Values estimated by a neural network for materials that may not exist:

With ML-RPBE, we obtain for La9NbAu2N10(111) (space group Cmc21, orthorhombic) a N adsorption energy (RPBE) of 0.00 eV.
Calculations on Ti3Ta3Pt5(100) (space group C2/m, monoclinic) with ML-r2SCAN yield a DFT-r2SCAN NH3 adsorption energy of -1.28 eV.
Calculations on Al4V8Fe3Ni(110) (space group Fm-3m, cubic) with ML-BEEF-vdW, on RPBE's structures yield a H adsorption energy (BEEF-vdW) of -0.86 eV.
With ML-RPBE, we obtain for Ti3MoS6(0001) (space group R-3, rhombohedral) a C adsorption energy (RPBE) of 3.41 eV.
Calculations on the (001) surface of PrTiRh2 (space group Pmmn) with an ML model of the study of adsorption in HSE06 (starting from r²SCAN's structures) yield a ΔE_H* (HSE06) of -0.66 eV.
Calculations on ThHfB4(211) (space group Pbam, orthorhombic) with ML-RPBE yield a C adsorption energy (RPBE) of 1.26 eV.
Calculations on La2InAs(100) (space group Cmcm, orthorhombic) with an ML model of the study of adsorption in HSE06 (starting from r²SCAN's structures) yield a ΔE_O* (HSE06) of -2.11 eV.
Calculations on the (130) surface of MgV2O3(O2) (space group Cmcm) with ML-r2SCAN yield a DFT-r2SCAN COOH adsorption energy of -0.90 eV.